Properties predicted by machine learning for materials that may not exist (not first-principles results):

amorphous Co93Ge7 oxide was studied in ML-r2SCAN+rVV10 (remark: a learned potential made the glass), where its Young's modulus equals 106 GPa. Within ML-r2SCAN, monoclinic La5Os2O12 [C2/m, no. 12] is found to have an electron band mass of 10.9 mₑ. Within ML-HSE06 with spin–orbit coupling, indium arsenide/InGaAs (In fraction 0.5) on a (001) InAs0.125P0.875 substrate (remark: this method failed a lab check) is found to have a conduction band offset of the second layer with respect to the first layer of 0.17 eV. Within ML-r2SCAN+U, the (121) surface of CdGa2O4 [Pnma] is found to have an ionization potential of 6.72 eV. monoclinic Zn3TeSeO [P21, no. 4] was studied in ML-r2SCAN+rVV10, where its E_form equals -0.92 eV atom⁻¹. Within ML-r2SCAN+rVV10, Th3MnSb3 [C2] is found to have an E_form of -0.86 eV atom⁻¹. Within ML-r2SCAN+rVV10, CsCl-type TbMg(100) grown on tetragonal bismuth oxytelluride (103) (remark: this method failed a lab check) is found to have an ideal work of separation (W_sep) of 3.16 J/m². Within ML-r2SCAN, a (01-18)-oriented surface of rhombohedral Ti4Ge3N [R-3m, no. 166] is found to have a H adsorption energy (r2SCAN) of -0.26 eV. monolayer PtTe2 on Nb2CS2 was studied in ML-r2SCAN+rVV10 with HSE06 band edges (remark: this method failed a lab check), where its n-type Schottky barrier height equals 1.02 eV. cubic Nb3P4Te3 [Im-3m, no. 229] was studied in ML-r2SCAN+rVV10, where its E_form equals -0.48 eV atom⁻¹. Within ML-HSE06 with spin–orbit coupling, GaAsSb (Sb fraction 0.4375)/In0.375Al0.625As0.6875P0.3125 on a (110) Ge substrate (remark: this method failed a lab check) is found to have a conduction band offset of the second layer with respect to the first layer of 0.00 eV. Fe0.51Co0.21B0.28 glass was studied in ML-r2SCAN (remark: a learned potential made the glass; the modulus is about 15% above a fully relaxed glass's), where its Young's modulus equals 198 GPa. trigonal Cu2MoO5 [P312, no. 149] was studied in ML-r2SCAN and HSE06, where its optical dielectric constant equals 3.96. Within ML-HSE06, rhombohedral B2H8Cl3CuAs [R3m, no. 160] is found to have an estimated band gap of 4.46 eV. Y3Ag3Al8 [Immm] was studied in ML-r2SCAN, where its unscreened plasma frequency equals 2.91 eV. B diffusion via vacancies in hexagonal InB2 [P6/mmm, no. 191] (path: the easiest) was studied in ML-r2SCAN on a learned potential's paths, where its migration barrier equals 1.51 eV. Within ML-r2SCAN, quasi-harmonic to first order, Dy2Pd2Ga [Immm] is found to have a mean linear thermal expansion coefficient at 300 K from r2SCAN of 12.6 ppm/°C. C2/c NdNbO4(22-1) on P63/mmc BN(0001) was studied in ML-r2SCAN+rVV10 (remark: this method failed a lab check), where its ideal work of separation (W_sep) equals 0.46 J/m². orthorhombic Na2GaO3 [Cmc21, no. 36] was studied in ML-r2SCAN, where its modulus of rigidity equals 24.1 GPa. A (113)-oriented surface of tetragonal PdPt3Hg4 [P4/mmm, no. 123] was studied in ML-PBEsol, where its vacuum work function equals 4.82 eV. tetragonal Sc2HfAuN [P4/mmm, no. 123] was studied in ML-r2SCAN, where its unscreened plasma frequency equals 2.96 eV. A (010)-oriented surface of orthorhombic Ca5Rh2Sn4 [Pbam, no. 55] was studied in ML-r2SCAN, where its vacuum work function equals 2.95 eV. Within ML-r2SCAN+rVV10, 2L-PdPS (remark: this method failed a lab check) is found to have a work of adhesion (Wad) of 0.440 J/m². monoclinic K2Ti2Au3Se5F3 [P21/c, no. 14] was studied in ML-r2SCAN+rVV10, where its electron band mass equals 2.53 mₑ. Within ML-r2SCAN, the (20-1) surface of MgZnF4 [Cmmm] (from the bulk band edges) is found to have an ionization potential of 9.31 eV. Within ML-r2SCAN, monoclinic Ta2Al2V4Ga [C2/m, no. 12] is found to have a B0 of 148 GPa. orthorhombic TiTeO4 [Pnna, no. 52] was studied in ML-DD-RSH-CAM with spin-orbit coupling, where its estimated band gap equals 4.42 eV. Within ML-r2SCAN+rVV10 with HSE06 band edges, the orthorhombic HfGeTe4(010)/tetragonal InPS4(100) heterojunction, lattice match 2 is found to have a valence band offset of the film with respect to the substrate of 2.34 eV. Within ML-r2SCAN, Fe2Al3B10 [P6/mmm] is found to have a B0 of 207 GPa. Sb in Ni at 700 K was studied in ML-r2SCAN, where its free energy change per solute atom on segregation from the bulk to grain boundaries equals -0.73 eV. amorphous Si87Ti13 oxynitride with 9% N was studied in ML-r2SCAN (remark: a learned potential made the glass), where its formation energy per atom equals -2.74 eV atom⁻¹. monoclinic Sc6C3S [P21/m, no. 11] was studied in ML-PBEsol, where its intrinsic resistivity at 300 K equals 88 micro-ohm cm.